Estimates from a network trained on simulations for possibly hypothetical materials (not first-principles results):

We ran ML-r2SCAN with spin–orbit coupling on monoclinic NaSrCuH₄ (sodium strontium copper hydride) (P2₁/m, no. 11) and found that its valence-band spin splitting is 0.00 meV.